Properties predicted by machine learning for real and hypothetical materials (not calculations)

ML-r²SCAN, quasi-harmonic to first order run on Zr₂MoC (space group P6₃/mmc) finished: mean linear thermal expansion coefficient at 300 K from r2SCAN = 5.8 10⁻⁶/K
ML-r²SCAN, quasi-harmonic to first order run on Pd₃Cu₅ (space group Im3̄m) finished: mean linear thermal expansion coefficient at 300 K from r2SCAN = 13.8 10⁻⁶/K